Machine-learning estimates, not calculations

| formula | functional | remark | interfacial work of separation [J m-2] |
|---|---|---|---|
| Ti3Al(0001) deposited on BaCu4S3(010) | ML-predicted r2SCAN+rVV10 | this method failed a lab check: work of separation | 2.24 |